compound; space group; theory; result
BaY2O4; Pnma; ML-r2SCAN; vibrational free energy (600 K) -84 meV/atom
NiSr3Ga; Cmcm; ML-r2SCAN; interband ε2 (1.5 eV) 14.5
Cs2PdN2O4; Fmmm; ML-r2SCAN+rVV10 shifted to the HSE06 gap; birefringence at 589 nm 0.26
SrLaMn2Ga2; F-43m; ML-r2SCAN; reflectance (633 nm) 56.0 %